Q: What does ML-r2SCAN with HSE06 band edges give for Br on S's site in CuBS2 (space group I-42d) (remark: further charges may be stable)?
A: The (0/-1) CTL above the VBM is 2.4 eV.

Q: What does ML-DD-RSH-CAM give for a Mg-on-Ca substitution in Ca2 Ge3 O8 (space group #12) (remark: further charges may be stable)?
A: The (0/-1) CTL above the VBM is 6.4 eV.

Task: estimate the ML-r2SCAN with HSE06 band edges result for the F vacancy in Ca2 F1 Ga1 O4 Ra1 (space group #140) (remark: further charges may be stable).
Answer: (0/-1) CTL above the VBM 5.0 eV

Q: What does ML-DD-RSH-CAM give for a Mg-on-Ga substitution in ordered Ga0.25Al0.75Sb (space group #215) (remark: further charges may be stable)?
A: The (0/-1) CTL above the VBM is 0.0 eV.

Q: What does ML-r2SCAN+rVV10 with HSE06 band edges give for a Fe-on-Al substitution in Ag2 Al2 Se3 Te1 (space group #5) (remark: further charges may be stable)?
A: The (0/-1) CTL above the VBM is 1.2 eV.

Q: What does ML-r2SCAN with HSE06 band edges give for a Co-on-Sb substitution in half-Heusler yttrium platinum antimonide (remark: further charges may be stable)?
A: The (0/-1) CTL above the VBM is 0.1 eV.

Task: estimate the ML-r2SCAN+rVV10 with HSE06 band edges result for a Sn-on-C substitution in C15H18O2S (space group #4) (remark: further charges may be stable).
Answer: (0/-1) CTL above the VBM 3.6 eV

Q: What does ML-HSE give for a Li-on-Ca substitution in Ca3 Ga2 N4 (space group #15) (remark: further charges may be stable)?
A: The (0/-1) CTL above the VBM is 0.1 eV.